{"compound": "Sm2MnCoO7", "space_group": "Imma, orthorhombic", "method": "ML-r2SCAN+U", "DOS effective mass m*_DOS (holes) [m_e]": 2.44}
{"compound": "AcHfF7", "space_group": "P21, monoclinic", "method": "ML-DFT (r2SCAN)", "DOS effective mass m*_DOS (holes) [m_e]": 16.7}
{"compound": "Li3Ra3Sb2As", "space_group": "P-62m", "method": "ML-r2SCAN+rVV10", "DOS effective mass m*_DOS (holes) [m_e]": 0.62}
{"compound": "Rb2TlFeF6", "space_group": "Fm-3m", "method": "ML-r2SCAN+U", "DOS effective mass m*_DOS (holes) [m_e]": 1.91}
{"compound": "HgSrS2", "space_group": "P-4m2, tetragonal", "method": "ML-r2SCAN+rVV10", "DOS effective mass m*_DOS (holes) [m_e]": 1.99}
{"compound": "KNbF6", "space_group": "R-3", "method": "ML-DFT (r2SCAN)", "DOS effective mass m*_DOS (holes) [m_e]": 31.3}
{"compound": "SrPt(SbO4)2", "space_group": "C2/c", "method": "ML-DFT (r2SCAN)", "DOS effective mass m*_DOS (holes) [m_e]": 6.2}
{"compound": "Ca3SiO", "space_group": "P-1, triclinic", "method": "ML-DFT (r2SCAN)", "DOS effective mass m*_DOS (holes) [m_e]": 1.02}
{"compound": "C26H34O8", "space_group": "P1, triclinic", "method": "ML-r2SCAN+rVV10", "DOS effective mass m*_DOS (holes) [m_e]": 9.4}
{"compound": "TiGe7O16", "space_group": "Immm", "method": "ML-hybrid DFT (HSE06)", "DOS effective mass m*_DOS (holes) [m_e]": 1.63}
{"compound": "RbAlS2", "space_group": "R-3m, rhombohedral", "method": "ML-r2SCAN+rVV10", "DOS effective mass m*_DOS (holes) [m_e]": 3.26}
{"compound": "MgHf3O4F6", "space_group": "Fm-3m", "method": "ML-DFT (r2SCAN)", "DOS effective mass m*_DOS (holes) [m_e]": 7.3}
{"compound": "B18H15CrNO3", "space_group": "P-1", "method": "ML-r2SCAN+rVV10", "DOS effective mass m*_DOS (holes) [m_e]": 14.1}
{"compound": "Na3Nb3MoO8", "space_group": "Cm, monoclinic", "method": "ML-DFT (r2SCAN)", "DOS effective mass m*_DOS (holes) [m_e]": 2.40}
{"compound": "ordered In0.2Al0.8Sb", "space_group": "Imm2, orthorhombic", "method": "ML-r2SCAN+rVV10", "DOS effective mass m*_DOS (holes) [m_e]": 0.90}
{"compound": "Fr3Zn2CoF9", "space_group": "R-3m, rhombohedral", "method": "ML-r2SCAN+U", "DOS effective mass m*_DOS (holes) [m_e]": 18.2}
{"compound": "AgGaI2Br2", "space_group": "P1", "method": "ML-r2SCAN+rVV10", "DOS effective mass m*_DOS (holes) [m_e]": 3.01}
{"compound": "GeSi2As3", "space_group": "C2/m, monoclinic", "method": "ML-r2SCAN+rVV10", "DOS effective mass m*_DOS (holes) [m_e]": 0.83}
{"compound": "Al4Ga9Sb6Se8O8", "space_group": "Pnma, orthorhombic", "method": "ML-DFT (r2SCAN)", "DOS effective mass m*_DOS (holes) [m_e]": 2.55}
{"compound": "K2ZnTiO4", "space_group": "Pca21, orthorhombic", "method": "ML-DFT (r2SCAN)", "DOS effective mass m*_DOS (holes) [m_e]": 8.7}
{"compound": "Ga6SbIO14F2", "space_group": "P1", "method": "ML-DFT (r2SCAN)", "DOS effective mass m*_DOS (holes) [m_e]": 7.8}
{"compound": "Cs2LiBi", "space_group": "Cmcm, orthorhombic", "method": "ML-r2SCAN+rVV10", "DOS effective mass m*_DOS (holes) [m_e]": 4.3}
{"compound": "Ba2YInO5", "space_group": "Cmc21", "method": "ML-DFT (r2SCAN)", "DOS effective mass m*_DOS (holes) [m_e]": 5.9}
{"compound": "Ni2MnSi3(PO4)6", "space_group": "R3, rhombohedral", "method": "ML-r2SCAN+U", "DOS effective mass m*_DOS (holes) [m_e]": 11.9}
{"compound": "C6H5W3OS", "space_group": "P21", "method": "ML-r2SCAN+rVV10", "DOS effective mass m*_DOS (holes) [m_e]": 5.4}
{"compound": "Na2Ti2VN5", "space_group": "Ibam", "method": "ML-DFT (r2SCAN)", "DOS effective mass m*_DOS (holes) [m_e]": 1.38}
{"compound": "Rb6Po2O", "space_group": "P-3m1, trigonal", "method": "ML-r2SCAN+rVV10", "DOS effective mass m*_DOS (holes) [m_e]": 11.3}
{"compound": "K2Fe2SF6", "space_group": "Fd-3m, cubic", "method": "ML-r2SCAN+U", "DOS effective mass m*_DOS (holes) [m_e]": 8.7}
{"compound": "N3H13W2O8", "space_group": "C2/c", "method": "ML-r2SCAN+rVV10", "DOS effective mass m*_DOS (holes) [m_e]": 11.7}
{"compound": "C10H8Pa2O2", "space_group": "C2/c, monoclinic", "method": "ML-r2SCAN+rVV10", "DOS effective mass m*_DOS (holes) [m_e]": 11.8}
{"compound": "CrBi4Pd2O13", "space_group": "P31, trigonal", "method": "ML-DFT (r2SCAN)", "DOS effective mass m*_DOS (holes) [m_e]": 6.5}
{"compound": "Li2TiN2", "space_group": "P-3m1", "method": "ML-DFT (r2SCAN)", "DOS effective mass m*_DOS (holes) [m_e]": 1.14}